# Neural-network predictions for possibly hypothetical materials (not simulated directly)

Calculations on an iron dopant on a scandium site in trigonal ScAsO4 (scandium arsenate) (P3121) (in the growth that favours it most) with ML-r2SCAN with HSE06 band edges (remark: further charges may be stable) yield a formation energy with Fermi level at valence band top (charge -1) of 4.54 eV.
Calculations on a nitrogen dopant on an oxygen site in rhombohedral Bi2ZnZrO6 (R3) (in the growth that favours it most) with ML-r2SCAN with HSE06 band edges (remark: further charges may be stable) yield a formation energy with Fermi level at valence band top (charge -1) of 4.85 eV.
With ML-r2SCAN+rVV10 with HSE06 band edges, we obtain for a lead dopant on a tellurium site in tetragonal CaTe3 (P-421m) (in the growth that favours it most) (remark: further charges may be stable) a formation energy with Fermi level at valence band top (charge -1) of 1.90 eV.
Calculations on Hg vacancy in HgCd2Te2Se (Cm) (in the growth that favours it most) with ML-r2SCAN with HSE06 band edges (remark: further charges may be stable) yield a formation energy with Fermi level at valence band top (charge -1) of 1.93 eV.
With ML-r2SCAN with HSE06 band edges, we obtain for the oxygen self-interstitial in monoclinic NaCa2Ni2O5 (C2/c) (in the growth that favours it most) (remark: further charges may be stable) a formation energy with Fermi level at valence band top (charge -1) of 3.87 eV.
Calculations on a hydrogen interstitial defect in tetragonal ordered Cd0.5Zn0.5S (P-4m2) (in the growth that favours it most) with ML-r2SCAN with HSE06 band edges (remark: further charges may be stable) yield a formation energy with Fermi level at valence band top (charge -1) of 4.25 eV.
Calculations on the chlorine self-interstitial in tetragonal HfNCl (hafnium nitride chloride) (P4/nmm) (in the growth that favours it most) with ML-r2SCAN+rVV10 with HSE06 band edges (remark: further charges may be stable) yield a formation energy with Fermi level at valence band top (charge -1) of 5.93 eV.
Calculations on a terbium dopant on a mercury site in monoclinic Cu2HgSiTe2Se2 (C2) (in the growth that favours it most) with ML-r2SCAN+rVV10 with HSE06 band edges (remark: further charges may be stable) yield a formation energy with Fermi level at valence band top (charge -1) of 3.18 eV.